Approximate values from a learned model (not calculations).

[ML-r2SCAN] Al0.42Y0.32Hf0.26OxNy glass (N/(N+O) = 0.47) (remark: a learned potential made the glass): static relative permittivity = 17